| compound | space group | system | theory | IP [eV] |
|---|---|---|---|---|
| glaserite-type K3YV2O8(0001) slab | - | - | ML-r2SCAN | 6.40 |
| Tl2UO6(10-11) slab | #150 | - | ML-r2SCAN+rVV10 | 6.99 |
| Cs2Be2Si3O9(100) slab | #14 | - | ML-r2SCAN | 5.42 |
| Cu2BeSiSeTe3(010) slab | #31 | - | ML-r2SCAN | 4.56 |
| ordered In0.25Al0.75N(10-10) slab | #186 | - | ML-r2SCAN | 5.38 |
| RbSbO2 | R-3m | (10-14) surface | ML-r2SCAN+rVV10 | 4.01 |
| NaBiSe2(100) slab | #43 | - | ML-r2SCAN | 5.15 |
| AcAsO4(001) slab | #88 | - | ML-r2SCAN+rVV10 | 6.91 |
| MnZrF6·5H2O | C2 | (001) surface | ML-r2SCAN+U+rVV10 | 5.86 |
| SrCa2Ge2O7 | I4/mmm | (114) surface | ML-r2SCAN | 5.27 |
| Al7RhO12 | P-1 | (120) surface | ML-r2SCAN | 5.60 |
| Y3InS6(101) slab | #58 | - | ML-r2SCAN | 5.69 |
| AgCdBS3 | Cc | (010) surface | ML-r2SCAN+rVV10 | 5.97 |
| AuBiO3 | Pm-3m | (111) surface | ML-r2SCAN | 5.69 |
| AlSbO4(011) slab | #63 | - | ML-r2SCAN | 7.79 |
| BiCoTeO6(0001) slab | #163 | - | ML-r2SCAN | 5.02 |
| K3SbS4 | Cmc21 | (100) surface | ML-r2SCAN+rVV10 | 5.19 |
| (BF3)(AsF3) | #19 | (100) face | ML-r2SCAN+rVV10 | 8.83 |
| Cs6NpO6(11-20) slab | #148 | - | ML-r2SCAN | 2.03 |
| SrGaAlS4(113) slab | #99 | - | ML-r2SCAN | 5.92 |
| hilgardite-type Eu2B5O9Br(101) slab | - | - | ML-r2SCAN | 2.58 |
| Cs8Sr16I5Cl35 | Immm | (011) surface | ML-r2SCAN+rVV10 | 6.09 |
| LiAgGa2S4(101) slab | #82 | - | ML-r2SCAN | 5.84 |
| Be8As5AuS6 | P21 | (10-2) surface | ML-r2SCAN+rVV10 | 5.47 |